Compound & Symmetry & Case & Method & Result \\
\hline
Tb$_{5}$Zr$_{4}$Fe$_{10}$B$_{6}$C$_{5}$ & I4/mmm & - & ML-r2SCAN & reflectivity (450 nm) 47.8 % \\
Se$_{14}$Ag$_{14}$AmO$_{8}$ & Cmme & - & ML-r2SCAN+rVV10 & Debye temperature T$_{D}$ 179 K \\
CuCa$_{2}$(PO$_{4}$)$_{2}$ & Pna2$_{1}$ & at 300 K & ML-r2SCAN & 90% thermal conductivity accumulation frequency 171 cm-1 \\
Pd$_{2}$PtSn & F$\bar{4}$3m & - & ML-r2SCAN & magnetic moment 0.000 μ_B/atom \\